Neural-network predictions for materials that may not exist (not calculations).

Rb$_2$MnF$_5$ (I4mm) by ML-r2SCAN+rVV10 → hole mass (in the ab plane) 11 m_e
LaCeV$_2$O$_8$ (I$\bar{4}$) by ML-r2SCAN+U → hole mass (in the ab plane) 19 m_e